- PtMgRhCo [I-4m2]: ML-r2SCAN ratio of absorption cross-section to particle volume for a small sphere suspended in water at wavelengths of 400 to 700 nm 14.2 μm²/μm³
- Zn2PdSr2 [C2/m]: ML-r2SCAN ratio of absorption cross-section to particle volume for a small sphere suspended in water at wavelengths of 400 to 700 nm 33.2 μm²/μm³